Rough figures, taken from calculations and perturbed at random.

The approximate DFT-r2SCAN prediction for the upper limit on E_mig for 3D diffusion of Au migration by the vacancy mechanism in TiSi2 (Fddd, C54, on Ti's site, paired with a vacancy of Ti) is 4.5 eV.
With exchange and correlation described by approximate DFT-HSE06, the E_bind (> 0 is attractive) for neutral defects for a Mg_Hf-Li_i pair in monoclinic HfO2 is 4.47 eV.
In approximate DFT-HSE06, the E_bind (> 0 is attractive) for neutral defects associated with an Ag_Cd-H_i pair in zinc-blende CdTe (F-43m, cubic) is about 1.93 eV.
This section concerns a vertical BiTeBr/WSe2 heterostructure of monolayers (remark: unreliable, as it has next to no gap; this method failed a lab check: barrier for holes), whose VBO (bottom layer − the top layer) in approximate r2SCAN+rVV10 with HSE06 band edges is about 1.24 eV.
What does approximate DFT-r2SCAN give for the lowest site segregation energy ΔE_seg of Os solute in Au at 900 K? about 0.00 eV.
For a Hf_Ge-Vac_Ge pair in hexagonal GeO2 (remark: v_Ge can rearrange into a lower defect), the E_bind (> 0 is attractive) for neutral defects expected from approximate DFT-HSE06 is 1.78 eV.
At the approximate HSE06+SOC level, the VBO (first layer − the second layer) for the GaAs/Al0.3125Ga0.6875As0.8125P0.1875 heterojunction, (110) orientation, at the in-plane lattice constant of GaAs is about 0.45 eV.
Checked the approximate DFT-r2SCAN migration energy (Em) parallel to [0 1 0] for iron diffusing interstitially in orthorhombic YF3 (Pnma, orthorhombic, q = +3, unpaired electrons: 5) and got about 1.64 eV.
For reference, the approximate r2SCAN (VASP, on a learned potential's structure, coarse mesh, grain ang: 15, relaxed ang: 10) ΔE_seg per defect for a (10-13) grain boundary in Ru with C in hole 1 is -1.10 eV.
